Within ML-DFT (r2SCAN), RbAg3O2 [Ibam] is found to have an elastic constant (C66) of 11 GPa. Within ML-r2SCAN+rVV10, CsNaSe [Pnma] is found to have an elastic constant (C66) of 13 GPa. Ti2Pt9Zn [P4/mmm] was studied in ML-DFT (r2SCAN), where its elastic constant (C66) equals 129 GPa. Within ML-DFT (r2SCAN), NaGaH3BP2O10 [C2/c] is found to have an elastic constant (C66) of 50 GPa. C2H4SnIN5 [P21/c] was studied in ML-r2SCAN+rVV10, where its elastic constant (C66) equals 8 GPa. C10H7NS [P-1] was studied in ML-r2SCAN+rVV10, where its elastic constant (C66) equals 6 GPa. MnOs6In [P4/mmm] was studied in ML-DFT (r2SCAN), where its elastic constant (C66) equals 176 GPa. Within ML-DFT (r2SCAN), La2V2Zn [Cmmm] is found to have an elastic constant (C66) of 26 GPa. Ba2Rh4SnGe3 [P-4m2] was studied in ML-DFT (r2SCAN), where its elastic constant (C66) equals 34 GPa. Within ML-DFT (r2SCAN), Be3Ga4Bi2Pt6 [Pma2] is found to have an elastic constant (C66) of 55 GPa. Pt2CuIn [I4/mmm] was studied in ML-DFT (r2SCAN), where its elastic constant (C66) equals 93 GPa. Within ML-DFT (r2SCAN), TiHfGe4 [Amm2] is found to have an elastic constant (C66) of 102 GPa. Within ML-DFT (r2SCAN), Lu3Y5O12 [P1] is found to have an elastic constant (C66) of 73 GPa. Within ML-r2SCAN+U+rVV10, In2CrTiF8 [P-1] is found to have an elastic constant (C66) of 25 GPa. Ca6CoIr3C7 [P4/mmm] was studied in ML-r2SCAN+rVV10, where its elastic constant (C66) equals 32 GPa. Within ML-r2SCAN+U, FeCu(AsO4)2 [P21/m] is found to have an elastic constant (C66) of 35 GPa. Within ML-DFT (r2SCAN), Na2Pd(CN)4 [Pmm2] is found to have an elastic constant (C66) of 7 GPa. Within ML-DFT (r2SCAN), HfTi2Pd [P4mm] is found to have an elastic constant (C66) of 51 GPa. Within ML-r2SCAN+rVV10 and r2SCAN, Zn2CdSeS2 [P-4] is found to have an elastic constant (C66) of 30 GPa. Within ML-DFT (r2SCAN), MgPt5 [C2/m] is found to have an elastic constant (C66) of 99 GPa. Within ML-DFT (r2SCAN), Np3S [I-4] is found to have an elastic constant (C66) of 49 GPa. La12Cr3InSe4 [P21/m] was studied in ML-DFT (r2SCAN), where its elastic constant (C66) equals 26 GPa. Within ML-DFT (r2SCAN), Ca3AgGa2 [P4/mmm] is found to have an elastic constant (C66) of 36 GPa. Er2ZrS5 [Pnma] was studied in ML-DFT (r2SCAN), where its elastic constant (C66) equals 52 GPa. Co2RuGa4 [I4/mmm] was studied in ML-DFT (r2SCAN), where its elastic constant (C66) equals 106 GPa. Within ML-DFT (r2SCAN), Ba3Cu2Te4Au3 [P-1] is found to have an elastic constant (C66) of 22 GPa. Within ML-DFT (r2SCAN), Zr2VPd9 [P4/mmm] is found to have an elastic constant (C66) of 109 GPa. Within ML-DFT (r2SCAN), TaIr2Mo3 [P4/mmm] is found to have an elastic constant (C66) of 110 GPa. Na6CrSiO8 [I41/amd] was studied in ML-DFT (r2SCAN), where its elastic constant (C66) equals 35 GPa. LaAl9Si6HgGeRu2 [Imm2] was studied in ML-DFT (r2SCAN), where its elastic constant (C66) equals 61 GPa. Within ML-DFT (r2SCAN), Ga15CuNiGe10 [C2/m] is found to have an elastic constant (C66) of 40 GPa. Within ML-DFT (r2SCAN), Ni4PdZn5 [P4/mmm] is found to have an elastic constant (C66) of 82 GPa.